Machine-learning estimates, not calculations

Within ML-r2SCAN+rVV10, R-3m CuInO2(01-12) on Pnma TcP3(100) is found to have a work of separation of 1.43 J/m².

I4/mmm BaO2(001) on P-421m BaTe3(001) was studied in ML-r2SCAN+rVV10, where its work of separation equals 0.25 J/m².

F-43m InSb(111)A on P-3c1 Mg4Ta2O9(0001) was studied in ML-r2SCAN+rVV10, where its work of separation equals 0.59 J/m².

Within ML-r2SCAN+rVV10, SrCl2(111) with a MgI2(0001) overlayer is found to have a work of separation of 0.16 J/m².